{"compound": "AcInTe2Se", "space_group": "No. 146", "method": "ML-HSE06", "predicted band gap E_g [eV]": 1.6}
{"compound": "amorphous Y65Zr19Mg16 oxide", "method": "ML-r2SCAN+rVV10", "remark": "a learned potential made the glass", "Young's modulus [GPa]": 119}
{"compound": "RuPdAl2", "space_group": "No. 67", "system": "(110) surface", "method": "ML-r2SCAN", "O adsorption energy (r2SCAN) [eV]": -0.8}
{"compound": "Fm-3m Mg2Ge(110) on P3121 GeO2(10-11)", "method": "ML-r2SCAN+rVV10 with HSE06 band edges", "valence band offset (Mg2Ge relative to GeO2) [eV]": 4.9}
{"compound": "PbCuInOF5", "space_group": "Cmm2", "method": "ML-r2SCAN+rVV10, averaged at 300 K", "average hole effective mass [mₑ]": 4}
{"compound": "Ta2RuOs", "space_group": "Fm-3m", "method": "ML-r2SCAN", "G [GPa]": 77}
{"compound": "Sr on AlGaSb2(110)", "method": "ML-r2SCAN", "specific interface energy γ_i [J m⁻²]": -2.3}
{"compound": "NiPd4Cu4", "space_group": "No. 139", "system": "(213) surface", "method": "ML-r2SCAN", "workfunction [eV]": 4.7}